Surrogate-model predictions

P-421c Pd4S(001) on top of Pnma Ni2Si(001)
functional: estimated r2SCAN+rVV10
W_sep: 4.36 J/m^2

Pnma Ir3Si4(100) on top of Pbcn Mo2C(101)
functional: estimated r2SCAN+rVV10
W_sep: 4.53 J/m^2

Fm-3m NaF(100) on top of Pnma CaTiO3(001)
functional: estimated r2SCAN+rVV10
W_sep: 0.46 J/m^2

I41md NbP(001) on top of P42/mnm RuO2(100)
functional: estimated r2SCAN+rVV10
W_sep: 4.06 J/m^2

P63/mcm Sc5Ge3(0001) on P-1 CaGe2O5(010)
functional: estimated r2SCAN+rVV10
remark: this method failed a lab check: work of separation
W_sep: 1.62 J/m^2

Fm-3m YB12(111) on Pnma MgB4(001)
functional: estimated r2SCAN+rVV10
remark: this method failed a lab check: work of separation
W_sep: 3.93 J/m^2

Cmcm YGe3(010) on top of Pm-3m ErMg(110)
functional: estimated r2SCAN+rVV10
W_sep: 2.9 J/m^2

Pm-3m NiAl(110) on top of Fm-3m VN(100)
functional: estimated r2SCAN+rVV10
W_sep: 1.68 J/m^2

I4/mmm NbPd3(112) on top of P4/mmm CoPt(100)
functional: estimated r2SCAN+rVV10
W_sep: 4 J/m^2

Fm-3m HfN(100) on I-42d CuPN2(101)
functional: estimated r2SCAN+rVV10
remark: this method failed a lab check: work of separation
W_sep: 2.69 J/m^2

C2/m GaTe(20-1) on top of Fm-3m RaF2(111)
functional: estimated r2SCAN+rVV10
W_sep: 0.46 J/m^2

P63/mmc Ti3AlC2(0001) on top of Fm-3m YH2(110)
functional: estimated r2SCAN+rVV10
W_sep: 1.86 J/m^2

I4/mmm NbGa3(001) on I4/mmm TiGa3(112)
functional: estimated r2SCAN+rVV10
W_sep: 2.91 J/m^2

CuAu(101) coating on HfO2(001) (baddeleyite structure)
functional: estimated r2SCAN+rVV10
remark: this method failed a lab check: a work of adhesion's change between two substrates
W_sep: 1.05 J/m^2

Pm-3n V3Si(100) on top of Cmcm SnSe(010)
functional: estimated r2SCAN+rVV10
remark: this method failed a lab check: work of separation
W_sep: 2.07 J/m^2

P63/mcm Ta5N6(0001) on I4/mcm Hf2Ge(112)
functional: estimated r2SCAN+rVV10
W_sep: 3.76 J/m^2

Pb(111) coating on Ta-ended TaN(0001) (ε-TaN structure)
functional: estimated r2SCAN+rVV10
remark: this method has passed no lab check, and failed one on pairs that react
W_sep: 3.27 J/m^2

Pm-3n Mo3Si(100) on top of I41md TaAs(001)
functional: estimated r2SCAN+rVV10
W_sep: 5.55 J/m^2

Im-3m W(110) on top of P4/mbm Hf3Si2(111)
functional: estimated r2SCAN+rVV10
W_sep: 4.74 J/m^2

P-3m1 PdTe2(0001) on top of P6/mmm LaZn5(0001)
functional: estimated r2SCAN+rVV10
W_sep: 1.6 J/m^2

P4132 Ta3Al2C(100) on top of Fm-3m TaC(100)
functional: estimated r2SCAN+rVV10
W_sep: 3.39 J/m^2

P21212 Pd7Se4(010) on P4/mbm Nb3Si2(100)
functional: estimated r2SCAN+rVV10
W_sep: 3.83 J/m^2

P-3m1 CaMg2Sb2(0001) on Fm-3m CaS(100)
functional: estimated r2SCAN+rVV10
W_sep: 0.75 J/m^2

Fm-3m SrF2(110) on top of Fd-3m CoCr2O4(110)
functional: estimated r2SCAN+rVV10
W_sep: 1.02 J/m^2